To the reader: each result here is what a machine-learned model estimates the named functional would give, not a calculation or measurement. Some random noise has been added.

The surrogate r²SCAN+rVV10 number for the relaxed work of separation (impurity left on the energetically preferred surface) of the palladium (111)/rock salt-type titanium nitride (001) junction incorporating hydrogen at a coverage of 0.20 ML (remark: this method has passed no lab check, and failed one on pairs that react) is about 2.14 J/m^2.
Applied to an interface holding an amount of chromium equivalent to 1 ML between silver (111) and K2NiF4-type strontium orthotitanate (001) (remark: this method failed a lab check: a work of adhesion's change between two substrates), surrogate r²SCAN+rVV10 gives the relaxed separation energy per unit area as about 1.57 J/m^2.
Checked the surrogate DFT (r2SCAN) interfacial work of separation (both surfaces relaxed, impurity retained by the one that binds it more strongly) for ruthenium (0001) on C-ended ζ-Fe2N-type ditungsten carbide (110) with 8.4 aluminum atoms per square nanometre trapped beneath the film (remark: not checked against measurements) and got about 2.9 J/m^2.
Result for the zirconium (0001)/FeB-type titanium monosilicide (110) boundary decorated with carbon at a coverage of 0.80 ML (remark: not checked against measurements), surrogate DFT (r2SCAN) level, relaxed separation energy per unit area: 2.4 J/m^2.
The surrogate r²SCAN+rVV10 value of the interfacial work of separation (both surfaces relaxed, impurity retained by the one that binds it more strongly) for the titanium nitride (001)/titanium dioxide (100) (rutile type) boundary decorated with 0.55 ML of silicon (remark: this method failed a lab check: a work of adhesion's change between two substrates) is 0.95 J/m^2.
Here the interfacial work of separation for the gold (001)/scheelite-type hafnium germanate (001) interface after the addition of 3.4e14 sulfur atoms per square centimetre (remark: not checked against measurements) is given by surrogate DFT (r2SCAN) as 0.1 J/m^2.
This section concerns rhenium (0001) on Ta-ended CuAl2-type ditantalum boride (001) with 11.0 fluorine atoms per square nanometre between them (remark: not checked against measurements), whose relaxed interfacial work of separation in surrogate DFT (r2SCAN) is 0.7 J/m^2.
Modelling rhombohedral oxyfluoride-type yttrium oxyfluoride (0001) coated with gold (111), with magnesium at an areal density of 2.0 nm^-2 at the boundary (remark: this method failed a lab check: a work of adhesion's change between two substrates) with surrogate r²SCAN+rVV10, one finds that the separation energy per unit area (after relaxation, impurity kept on the side that minimizes the energy) is 0.68 J/m^2.
[surrogate DFT (r2SCAN)] The impurity-modified work of separation for a film of palladium (001) on BaO-ended cubic perovskite-type barium titanate (001) with chromium at 2/3 monolayer coverage at the interface (remark: not checked against measurements) is 1.63 J/m^2.
Within surrogate DFT (r2SCAN), the impurity-modified work of separation for a layer of iridium (111) on a substrate of rutile-type osmium dioxide (110) with 6.6 atoms/nm² of boron sandwiched between them (remark: not checked against measurements) comes to 2.9 J/m^2.
If you need the relaxed work of adhesion for cobalt (0001) on rhombohedral oxyfluoride-type yttrium oxyfluoride (0001) with an amount of aluminum equivalent to 1/4 ML between them (remark: this method failed a lab check: a work of adhesion's change between two substrates), surrogate r²SCAN+rVV10 gives 0.90 J/m^2.
Method: surrogate r²SCAN+rVV10; property: relaxed work of separation (cost per unit area of detaching the film, with the impurity on the more favourable face); structure: the tantalum (110)/rock salt-type hafnium carbide (001) boundary decorated with 8.4 atoms/nm² of carbon (remark: this method has passed no lab check, and failed one on pairs that react); value: 3.22 J/m^2.
Applied to the AgMg (110)/Si-ended 312 MAX-type titanium silicon carbide (0001) junction incorporating a sheet density of 5.6e14 sulfur atoms per cm² (remark: this method has passed no lab check, and failed one on pairs that react), surrogate r²SCAN+rVV10 gives the work of adhesion (energy per area to part the interface into relaxed surfaces, leaving the impurity where the energy is lower) as 1.1 J/m^2.
Question: For the CuPd (110)-on-rock salt-type vanadium nitride (001) interface carrying carbon impurities at 2.7e14 cm⁻² (remark: this method has passed no lab check, and failed one on pairs that react), what is the impurity-modified work of separation in surrogate r²SCAN+rVV10? Answer: 1.92 J/m^2.
